Predictions of a model fitted to DFT (not first-principles results):

With ML-r²SCAN with HSE06 band edges, we obtain for TiPt3 on Si(001) (remark: this method failed a lab check) an electron barrier height of 0.61 eV.
Calculations on Cd (0001)/BaO-terminated BaTiO3 (001) with ML-r²SCAN+rVV10 (remark: this method failed a lab check) yield an ideal work of separation of 0.51 J m⁻².